compound & space group & system & method & remark & result \\
\hline
IrSbTe & P213 & Sb vacancy & ML-r²SCAN with HSE06 band edges & further charges may be stable & transition level above valence band (+1/0) 0.61 eV \\
amorphous Y0.51Al0.26Si0.13Sc0.1O1.56 & - & - & ML-DFT (r2SCAN) & a learned potential made the glass & formation energy -3.47 eV/atom \\
monolayer MoTe2 on Ni(111) & - & - & ML-r²SCAN+rVV10 & - & unrelaxed work of separation 1.37 J/m² \\
Cu2 Mo1 O4 & Fddd, #70 & H in an interstitial position (H(i)) & ML-r²SCAN with HSE06 band edges & further charges may be stable & transition level above valence band (0/-1) 1.67 eV \\
Ba1 Cu1 Ge1(0001) slab & P-6m2, #187 & - & ML-DFT (r2SCAN) & - & surface energy 0.82 J/m² \\
Li1 Si2 Te3 & Pnma, #62 & - & ML-r²SCAN+rVV10 & - & formation energy -0.28 eV per atom \\
Co4 Fe1 Ge2 Ti1 & I41/amd, #141 & - & ML-DFT (r2SCAN) & - & bulk modulus 205 GPa \\
Cu3Au(111) on Ti2N(110) (anti-rutile structure) & - & - & ML-r²SCAN+rVV10 & this method failed a lab check & work of separation 3.07 J/m² \\
Mn2 O9 Ru5(001) slab & P4/mmm, #123 & - & an ML model of the study of adsorption in HSE06 (starting from r²SCAN's structures) & - & adsorption energy of H by HSE06 -0.56 eV \\
amorphous Ge5Al7Se78Te10 & - & - & ML-r²SCAN with HSE06's shift & a learned potential made the glass; this method failed a lab check & predicted Tauc gap 1.24 eV \\
Ca3 O5 Ru15 Sn1 & Fdd2, #43 & - & ML-DFT (r2SCAN) & - & shear modulus 87 GPa \\
cubic CdS(110)/ThO2(110) & - & - & ML-r²SCAN+rVV10 with HSE06 band edges & - & valence offset (film less substrate) 1.35 eV \\
I4/mmm In(110) on P4/nmm BiOCl(001), fit 2 & - & - & ML-r²SCAN+rVV10 & this method failed a lab check & work of separation 0.28 J/m² \\
CaTi3O7 & Pnma & Ca migration by the vacancy mechanism, charge: 2, path: the easiest & ML-r²SCAN+U on a learned potential's paths & - & migration barrier 2.10 eV \\
amorphous S81Sr11Ge8 oxide & - & - & ML-r²SCAN with HSE06's shift & a learned potential made the glass; this method failed a lab check & predicted Tauc gap 5.99 eV \\
Be1 C2 & Pa-3, #205 & one carbon and one beryllium atom with their lattice sites swapped, charge: 0 & ML-DFT (r2SCAN) & - & energy to exchange two nearby atoms 3.36 eV \\